{"formula": "TiO2-PbO-CaO-SiO2 glass (29 mol% PbO, 22 mol% CaO and 15 mol% SiO2, balance TiO2)", "xc": "ML-r2SCAN+rVV10", "remark": "a learned potential made the glass", "ρ [g/cm³]": 5.12}
{"formula": "La0.36Zr0.33Hf0.31OxNy glass (N/(N+O) = 0.43)", "xc": "ML-r2SCAN+rVV10", "remark": "a learned potential made the glass", "ρ [g/cm³]": 6.99}
{"formula": "amorphous Al49Ta38Hf13 oxide", "xc": "ML-r2SCAN+rVV10", "remark": "a learned potential made the glass", "ρ [g/cm³]": 6.27}
{"formula": "amorphous Mg62P25Ge8Co5 oxide", "xc": "ML-r2SCAN+rVV10", "remark": "a learned potential made the glass", "ρ [g/cm³]": 3.23}